Surrogate-model predictions

Calculations on a pair made of a nitrogen interstitial defect and a chromium interstitial defect in m-HfO2 with estimated HSE06 (remark: shallow levels aren't counted) yield a charge-state transition level (-1/-2) referenced to the VBM of 3.8 eV. With surrogate HSE06, we obtain for Nb on Al's site next to interstitial H in wurtzite AlN (P63mc) (remark: shallow levels aren't counted) a charge-state transition level (0/-1) referenced to the VBM of 4.61 eV.